Within an ML model of a dielectric-dependent hybrid + SOC, the interface of La0.5Bi0.5Al0.25Sc0.75O3 with PbSnO3 on SrHfO3(001) (remark: this method failed a lab check) is found to have a valence band step from PbSnO3 to La0.5Bi0.5Al0.25Sc0.75O3 of 0.05 eV.